ML-r2SCAN gives the (Sm_Rh + Rh_Sm) defect complex in SmRhSi3 (space group I4mm, #107) (charge: 0) an E_f (close antisite pair) of 4.51 eV.

ML-r2SCAN+rVV10 gives non-crystalline Zn0.64Zr0.21Si0.15O0.54N0.54 (remark: a learned potential made the glass) a formation energy E_f of -1.54 eV per atom.

ML-HSE06 with spin–orbit coupling gives Al0.0625Ga0.9375N/Mg0.25Cd0.0625Zn0.6875O on In0.25Ga0.75N(0001) (remark: this method failed a lab check) a VBO (first layer relative to the second layer) of 0.20 eV.

ML-r2SCAN+rVV10 with HSE06 band edges gives Mg substituting for Ga in gallium(III) antimonide (GaSb) (space group F-43m, #216) (remark: further charges may be stable) a (0/−) thermodynamic transition level above the valence band edge of 0.01 eV.

ML-r2SCAN predicts that Hf3Pt20B6 (space group Cm, #8) has a ΔHf of -0.59 eV per atom.

ML-r2SCAN+rVV10 with HSE06 band edges predicts that Pnma PdGe(011) on F-43m CdSe(110) (remark: this method failed a lab check) has an n-type Schottky barrier of 0.09 eV.

ML-r2SCAN gives RbLaTe2O8 (space group Fdd2) a bulk modulus B of 66 GPa.

ML-r2SCAN+D3 predicts that non-crystalline Ge58S36Sb6 (remark: a learned potential made the glass) has an energy of formation of -0.07 eV per atom.

ML-r2SCAN gives LaPdAg4 (space group F-43m) a predicted energy gap of 0.00 eV.

ML-HSE06 predicts that interstitial O in Fe2VO3(PO4) (space group Cm) (remark: further charges may be stable) has a (+/0) thermodynamic transition level above the valence band edge of 0.66 eV.

ML-HSEsol predicts that CuGaOS (space group Cc) has a static k value of 9.4.

ML-r2SCAN gives Sr4As2O (101) (space group I4/mmm, #139) a surface energy of 0.69 J m⁻².

ML-HSE06 with spin–orbit coupling gives In0.875Al0.125As0.125P0.875/In0.875Al0.125As0.375P0.625 on InP(001) (remark: this method failed a lab check) a VBO (first layer relative to the second layer) of -0.13 eV.

ML-r2SCAN predicts that ScAu (space group Pm-3m, #221) has a ρ(300 K) of 24.8 μΩ·cm.

ML-r2SCAN+rVV10 predicts that Nb3Se5Cl7 (space group P2_1/m, #11) has a conduction-band effective mass of 2.76 m_0.

ML-r2SCAN+rVV10 predicts that non-crystalline Sb48Te29As12Si11 (remark: a learned potential made the glass) has a modulus of elasticity in tension of 26.9 GPa.

ML-r2SCAN gives Ra2ZrSnO6 (space group Fm-3m, #225) a conduction-band effective mass of 0.38 m_0.

ML-r2SCAN+U and HSE06 predicts that NiZr2O5 (space group Cmmm, #65) has a static k value of 22.7.

ML-r2SCAN+rVV10 predicts that non-crystalline Si0.65Al0.27Zr0.08O0.45N0.95 (remark: a learned potential made the glass) has a density of 3.23 g cm⁻³.

ML-r2SCAN+rVV10 gives HfTeSe in bilayer form (remark: this method failed a lab check) a work of separation of 0.287 J m⁻².

ML-r2SCAN predicts that the (10-10) surface of PtMg6 (space group R-3m) has an electron work function of 3.57 eV.

ML-r2SCAN gives K6OBr2Cl2 (010) (space group C2/m, #12) a surface energy of 0.19 J m⁻².

ML-r2SCAN gives NaPdLuO4 (space group Imma, #74) a predicted energy gap of 1.16 eV.

ML-r2SCAN predicts that amorphous B66Mg34 oxide (remark: a learned potential made the glass) has a zero-frequency dielectric constant of 5.84.